Machine-learning estimates, not calculations

A complex of tellurium at the sulfur position and a vacant sulfur site in 2H-MoS2 (space group P63/mmc) was studied in estimated HSE06 (remark: shallow levels aren't counted), where its (-/0) acceptor level above the valence band equals 0.7 eV.

A complex of rhenium at the gallium position and an oxygen self-interstitial in β-Ga2O3 (space group C2/m) was studied in surrogate HSE06 (remark: shallow levels aren't counted), where its (2+/3+) triple donor level above the valence band equals 0.97 eV.

Within surrogate HSE06, F on O's site next to W on In's site in InGaZnO4 (space group P2/m) (an ordered alloy) (remark: shallow levels aren't counted) is found to have a (3+/4+) transition level above the valence band of 1.73 eV.

Within ML-HSE06, a complex of cadmium at the indium position and gallium at the phosphorus position in zinc blende InP (space group F-43m) (remark: shallow levels aren't counted) is found to have a (+/3+) transition level above the valence band of 0.41 eV.